Machine-learning estimates for known or invented materials (not calculations).

Within ML-r2SCAN+rVV10 with HSE06 band edges, an Y atom occupying an Ag lattice site in Ag1 In1 Se1 Te1 (space group Cc, No. 9) (remark: further charges may be stable) is found to have a (+/0) charge transition level above the VBM of 0.89 eV.
Within ML-r2SCAN+rVV10 with HSE06 band edges, the Ag(111)/MgAl₂O₄(001) interface is found to have a Schottky barrier height for electrons of 3.26 eV.
The (0001) facet of Al1 Cd4 P1 Te4 (space group R3̄, No. 148) (from the bulk band edges) was studied in ML-r2SCAN+rVV10, where its IP equals 5.54 eV.
Within ML-r²SCAN, a Pd₂Ge/AlN(101̄0) stack is found to have a specific interfacial energy of 2.42 J/m^2.
Cr1 Mo1 O6 W1 (space group Cc, No. 9) was studied in ML-r2SCAN+U, where its rigidity modulus equals 101 GPa.
Within ML-r2SCAN+rVV10, the (102) facet of Ag2 Bi2 O3 (space group Pm, No. 6) is found to have a surface energy σ of 0.63 J/m^2.
K2Ge4BCl13 (space group Cmc21) was studied in ML-HSE, where its predicted Eg equals 4.26 eV.
Within ML-r2SCAN with HSE06 band edges, a VP/CdS(0001) stack (remark: this method failed a lab check) is found to have a Schottky barrier height for electrons of 0.23 eV.